Within ML-r2SCAN, melt-quenched amorphous Si0.57Sc0.24Al0.14La0.05O1.506N0.186 (remark: a learned potential made the glass) is found to have a formation energy of -2.93 eV/atom.
Within ML-r2SCAN+D3, melt-quenched amorphous Sb28As5S67 (remark: a learned potential made the glass) is found to have a formation energy of -0.13 eV/atom.
melt-quenched amorphous Te31S69 was studied in ML-r2SCAN+D3 (remark: a learned potential made the glass), where its formation energy equals 0.08 eV/atom.
Within ML-r2SCAN+D3, melt-quenched amorphous Ge9Se82Te9 (remark: a learned potential made the glass) is found to have a formation energy of 0.02 eV/atom.